According to ML-r2SCAN+rVV10, Fm-3m RbH(100) grown on P4_2/mnm SnO2(100), fit 2 (remark: this method failed a lab check) has a W_sep of 0.4 J/m². At the ML-r2SCAN+rVV10 level, Pm-3n Mo3Ge(110) grown on P31c Ge3N4(10-10) (remark: this method failed a lab check) shows a W_sep of 3.9 J/m². According to ML-r2SCAN+rVV10, P6_3/mmc Nb2AlC(0001) grown on R-3m Bi(01-12) (remark: this method failed a lab check) has a W_sep of 2.5 J/m². According to ML-r2SCAN+rVV10, P6_3/mcm Hf5Si3(10-10) grown on C2/c Y2MoO6(100) (remark: this method failed a lab check) has a W_sep of 2.9 J/m². At the ML-r2SCAN+rVV10 level, R-3 ZnTiO3(0001) grown on P-4m2 AlGaAs2(001) [zincblende (100)] (remark: this method failed a lab check) shows a W_sep of 1.2 J/m². At the ML-r2SCAN+rVV10 level, P63/mmc Hf(0001) on Ia-3 Sc2O3(100) (remark: this method failed a lab check) shows a W_sep of 2.1 J/m². According to ML-r2SCAN+rVV10, P6_3/mmc Er(0001) grown on P2_1/m Nb2Se3(10-1) (remark: this method failed a lab check) has a W_sep of 2.3 J/m². According to ML-r2SCAN+rVV10, P6_3mc MoN(11-20) grown on Pnma Ca3SiO(110) (remark: this method failed a lab check) has a W_sep of 2.0 J/m². According to ML-r2SCAN+rVV10, I4_1/amd TaBO4(110) grown on Fm-3m PbS(100) (remark: this method failed a lab check) has a W_sep of 0.4 J/m². According to ML-r2SCAN+rVV10, Fm-3m HfC(100) on P-1 In4Sn3O12(01-1) (remark: this method failed a lab check) has a W_sep of 1.9 J/m². At the ML-r2SCAN+rVV10 level, F-43m ZnTe(110) on Pnma NiSi(001) (remark: this method failed a lab check) shows a W_sep of 1.1 J/m². According to ML-r2SCAN+rVV10, Pna2_1 BeSiN2(010) grown on Fm-3m BaS(100) (remark: this method failed a lab check) has a W_sep of 0.9 J/m². At the ML-r2SCAN+rVV10 level, Cmcm ZrSi2(010) grown on R-3m B6P(0001) (remark: this method failed a lab check) shows a W_sep of 4.1 J/m². According to ML-r2SCAN+rVV10, Pm-3m Ca3PN(110) grown on P-3m1 Ti2O(01-11) (remark: this method failed a lab check) has a W_sep of 1.4 J/m². According to ML-r2SCAN+rVV10, F-43m GaP(110) grown on Fm-3m TmN(100) (remark: this method failed a lab check) has a W_sep of 0.7 J/m². According to ML-r2SCAN+rVV10, P4_2/mnm TaO2(100) grown on Pm-3m PdCu3(110) (remark: this method failed a lab check) has a W_sep of 1.3 J/m².